| Formula | Symmetry | Case | Functional | Remark | Result |
|---|---|---|---|---|---|
| crystalline TaTi/a-HfO2, interfacial oxygen 4.5 nm⁻² | - | - | ML-DFT (r2SCAN) | a learned potential made the glass | W_sep (unrelaxed) 3.48 J/m^2 |
| monoclinic potassium palladium carbide K2PdC2 | P21, #4 | temperature: 300 | ML-DFT (r2SCAN) | - | average lattice thermal conductivity κL at 300 K without isotope scattering (Boltzmann transport equation, r2SCAN) 3.8 W/m-K |
| tetragonal barium silver oxide BaAgO2 | P4/mmm, #123 | - | ML-hybrid DFT (HSE06) | - | predicted bandgap 0.00 eV |
| crystalline Ti3ZrC4 on amorphous HfO2 with 7 O/nm² between them | - | - | ML-DFT (r2SCAN) | a learned potential made the glass; this method failed a lab check | eWF 3.77 eV |